hexagonal Nb1 Ta2 (#194) by ML-DFT (r2SCAN) -> estimated Eg 0.00 eV
orthorhombic Ga1 Ge2 Rh2 Tb1 Tm2 (#63) by ML-DFT (r2SCAN) (remark: 4f levels left out) -> estimated Eg 0.00 eV
tetragonal ordered SrAg2P0.5Sb1.5 (#115) by ML-r2SCAN+rVV10 -> estimated Eg 0.00 eV
tetragonal F6 Fr1 Na1 Nb6 O12 (#115) by ML-DFT (PBEsol) -> estimated Eg 0.00 eV